{"formula": "TaO(PO₄)", "sg": "No. 85", "xc": "ML-r2SCAN+rVV10", "isotopically pure average lattice thermal conductivity at room temperature (r2SCAN, BTE) [W/m·K]": 11.9}
{"formula": "Cs₄CdGa₁₂Sb₆P₄", "sg": "No. 8", "xc": "ML-r2SCAN meta-GGA", "isotopically pure average lattice thermal conductivity at room temperature (r2SCAN, BTE) [W/m·K]": 2.88}
{"formula": "Y₂Ti₆Ga₉Si₃N₂₃", "sg": "No. 5", "case": "temp. 300 K", "xc": "ML-r2SCAN meta-GGA", "lattice thermal conductivity κ_pure of isotopically pure material [W/m·K]": 13.8}
{"formula": "NaPO₃", "sg": "No. 2", "case": "temp. 300 K", "xc": "ML-r2SCAN meta-GGA", "lattice thermal conductivity κ_pure of isotopically pure material [W/m·K]": 1.61}
{"formula": "Fe3Cu38Mo3O32", "sg": "P42/mnm", "case": "at 300 K", "xc": "ML-r2SCAN+U+rVV10", "lattice thermal conductivity κ_pure of isotopically pure material [W/m·K]": 2.23}
{"formula": "Eu₃BiO₄Cl₄", "sg": "No. 25", "xc": "ML-r2SCAN meta-GGA", "isotopically pure average lattice thermal conductivity at room temperature (r2SCAN, BTE) [W/m·K]": 2.71}
{"formula": "calcium molybdenum oxide (Ca₃MoO₅)", "sg": "No. 12", "case": "temperature: 300", "xc": "ML-r2SCAN meta-GGA", "isotopically pure average lattice thermal conductivity at room temperature (r2SCAN, BTE) [W/m·K]": 5.8}
{"formula": "cesium strontium mercury fluoride (Cs₃SrHg₂F₉)", "sg": "No. 164", "case": "temp. 300 K", "xc": "ML-r2SCAN meta-GGA", "lattice thermal conductivity κ_pure of isotopically pure material [W/m·K]": 0.75}
{"formula": "calcium magnesium antimonide (Ca₂MgSb₂)", "sg": "No. 36", "case": "temp. 300 K", "xc": "ML-r2SCAN+rVV10", "lattice thermal conductivity κ_pure of isotopically pure material [W/m·K]": 1.87}
{"formula": "Cu₂MgSiS₄", "sg": "No. 121", "case": "temp. 300 K", "xc": "ML-r2SCAN meta-GGA", "lattice thermal conductivity κ_pure of isotopically pure material [W/m·K]": 6.1}
{"formula": "TiSiTe₆", "sg": "No. 12", "case": "temperature: 300", "xc": "ML-r2SCAN+rVV10", "isotopically pure average lattice thermal conductivity at room temperature (r2SCAN, BTE) [W/m·K]": 2.25}
{"formula": "Ca2CuO3", "sg": "Immm", "case": "at 300 K", "xc": "ML-r2SCAN meta-GGA", "lattice thermal conductivity κ_pure of isotopically pure material [W/m·K]": 10.7}
{"formula": "La6AgIn3Te14", "sg": "P3", "case": "temperature: 300", "xc": "ML-r2SCAN meta-GGA", "isotopically pure average lattice thermal conductivity at room temperature (r2SCAN, BTE) [W/m·K]": 0.51}
{"formula": "manganese platinum oxide (MnPt₂O₆)", "sg": "No. 162", "case": "temp. 300 K", "xc": "ML-r2SCAN meta-GGA", "lattice thermal conductivity κ_pure of isotopically pure material [W/m·K]": 38}
{"formula": "barium cadmium vanadium oxide (Ba₂CdV₂O₈)", "sg": "No. 64", "xc": "ML-r2SCAN meta-GGA", "isotopically pure average lattice thermal conductivity at room temperature (r2SCAN, BTE) [W/m·K]": 1.22}
{"formula": "AlTeF", "sg": "No. 61", "case": "temp. 300 K", "xc": "ML-r2SCAN+rVV10", "lattice thermal conductivity κ_pure of isotopically pure material [W/m·K]": 3.2}
{"formula": "Mg3Cd2SeS4", "sg": "P-4m2", "case": "temperature: 300", "xc": "ML-r2SCAN+rVV10", "isotopically pure average lattice thermal conductivity at room temperature (r2SCAN, BTE) [W/m·K]": 7.5}
{"formula": "Zn₆CdTe₄S₃", "sg": "No. 31", "case": "temp. 300 K", "xc": "ML-r2SCAN+rVV10", "lattice thermal conductivity κ_pure of isotopically pure material [W/m·K]": 7.3}
{"formula": "Cu3Hg4PSe4S4", "sg": "Pmn21", "xc": "ML-r2SCAN meta-GGA", "isotopically pure average lattice thermal conductivity at room temperature (r2SCAN, BTE) [W/m·K]": 0.48}
{"formula": "Fe₂O(PO₄)", "sg": "No. 15", "case": "temp. 300 K", "xc": "ML-r2SCAN+U", "lattice thermal conductivity κ_pure of isotopically pure material [W/m·K]": 4.1}
{"formula": "MnSiP₂", "sg": "No. 122", "xc": "ML-r2SCAN meta-GGA", "isotopically pure average lattice thermal conductivity at room temperature (r2SCAN, BTE) [W/m·K]": 29.0}
{"formula": "Na₆Cd₃Sb₄Se₉S₃", "sg": "No. 1", "xc": "ML-r2SCAN meta-GGA", "isotopically pure average lattice thermal conductivity at room temperature (r2SCAN, BTE) [W/m·K]": 0.55}
{"formula": "lithium indium oxide (Li₃InO₃)", "sg": "No. 167", "case": "temp. 300 K", "xc": "ML-r2SCAN meta-GGA", "lattice thermal conductivity κ_pure of isotopically pure material [W/m·K]": 7.5}
{"formula": "Cu₂MnGeS₄", "sg": "No. 121", "case": "temp. 300 K", "xc": "ML-r2SCAN meta-GGA", "lattice thermal conductivity κ_pure of isotopically pure material [W/m·K]": 6.6}